# Values estimated by a neural network

When ML PdS2 contacted by Ta(110) is calculated with ML-r2SCAN+rVV10 with HSE06 band edges (remark: this method failed a lab check), the n-type Schottky barrier height is 1.31 eV.